A fitted model's guesses for materials that may not exist:

1. SrSc$_{3}$AgSeF$_{10}$ (P1), (101) slab, from the bulk band edges: ML-r2SCAN ionization potential (IP) 6.14 eV
2. Cs$_{2}$YVCr$_{2}$Cl$_{12}$ (P4$_{2}$/m): ML-r2SCAN+U+rVV10 rigidity modulus 12.9 GPa